Estimates, from a fitted model

For each compound: ML-estimated band gap [eV]; ML-estimated elastic modulus [GPa]; ML-estimated modulus of rigidity [GPa]
Cs4Pb9Cl6Br12S2 3.00, 20.9, 8
NaNb2PS8Se2 1.67, 32.0, 13
Zr1.86Ag0.15Cu0.85S4 1.16, 74, 28
AgIn0.31Sb0.69S2 1.68, 37.5, 15
Ba6Cd3Si2Rh6S22 1.73, 62, 24
CoP0.25As0.75S 0.49, 250, 110
Pd3Br8 1.21, 20.7, 7.9
Li0.6Cu3.4O3 1.54, 66, 25
Fm-3m Sr0.15Eu0.85O 1.20, 132, 55
HoNbS4 1.69, 76, 30
Sm2Mg2Cu4P4S15 2.31, 62, 24
K2Sr3Zn3Sn5S17 2.64, 43.1, 17
I-4 Na2MgGeO4 5.03, 77, 30
CsGeIn3O7 3.50, 115, 43
In4K4Si19 1.00, 90, 37
NaRb(PSe4)2 2.23, 19.8, 7.8